Rough figures, taken from calculations and perturbed at random

crystal & space group & system & theory & remark & result \\
\hline
hafnium dioxide & Pca2₁ & Crᵢ diffusion, polar orthorhombic, +3 charge state, unpaired electrons: 3 & approximate DFT-r2SCAN & - & migration energy (E_m) parallel to [0 0 1] 3.19 eV \\
bixbyite In2O3 & Ia-3 & Mg on In's site next to Sn on In's site & approximate DFT-HSE06 & - & charge-state transition level (0/+1) referenced to the VBM 1.11 eV \\
cubic zinc(II) sulfide & - & V_Zn–Ag_Zn complex & approximate DFT-HSE06 & the host may rearrange around Ag_Zn–v_Zn(0); Ag_Zn–v_Zn can rearrange into a lower defect & charge-state transition level (−1/0) referenced to the VBM 1.3 eV \\
InP & F-43m & Sc migration by the vacancy mechanism, zinc-blende, on In's site, paired with a vacancy of In, charge -3 & approximate DFT-r2SCAN & - & E_m (3D) 1.71 eV \\
yttrium aluminum garnet & Ia3̄d & C–vacancy pair moving on the O sublattice, garnet, neutral & approximate DFT-r2SCAN & - & E_m (3D) 2.91 eV \\
zinc-blende GeSi & - & As_Si–As_Si complex, ordered arrangement of the alloy atoms & approximate DFT-HSE06 & As_Si–As_Si(+2) can rearrange into a lower defect; As_Si–As_Si can rearrange into a lower defect & charge-state transition level (+1/+2) referenced to the VBM 1.14 eV \\
gallium(III) antimonide & F4̄3m & Clᵢ diffusion, zinc-blende, -1 charge state & approximate DFT-r2SCAN & - & E_m (3D) 1.29 eV \\
gallium(III) nitride & P6₃mc & Taᵢ diffusion, wurtzite, +3 charge state & approximate DFT-r2SCAN & In r2SCAN a form with the displaced host atom further from the guest, or the host further rearranged, lies up to 0.2 eV below the lowest compact form & migration energy barrier E_m parallel to the (0 0 1) plane 1.55 eV \\